compound  symmetry  case  method  remark  energy of formation for net charge +1 with the electron chemical potential at the VBM [eV]
tetragonal FLaSe  P4/nmm  point defect F_Se, in the growth that favours it most  ML-r2SCAN with HSE06 band edges  further charges may be stable  -1.41
tetragonal AsF6Fr2Na  P-42c  point defect V_As, in the growth that favours it most  ML-r2SCAN with HSE06 band edges  further charges may be stable  1.50
tetragonal Li8N2Te  I41md  point defect F_Te, in the growth that favours it most  ML-r2SCAN with HSE06 band edges  further charges may be stable  -0.50
BaSi2O2N2  Pbcn  Ca on N's site, in the growth that favours it most  ML-r2SCAN with HSE06 band edges  further charges may be stable  2.74
orthorhombic Mo2O11P2  Pnma  point defect Sb_Mo, in the growth that favours it most  ML-r2SCAN with HSE06 band edges  further charges may be stable  1.29
monoclinic AgInMg2Se4  Cm  point defect Cr_Mg, in the growth that favours it most  ML-r2SCAN+rVV10 with HSE06 band edges  further charges may be stable  0.88
cubic OSr  Fm-3m  point defect H_i, in the growth that favours it most  ML-r2SCAN with HSE06 band edges  further charges may be stable  -1.38
Ag2InGaS4  I-4  interstitial H, in the growth that favours it most  ML-r2SCAN with HSE06 band edges  further charges may be stable  0.26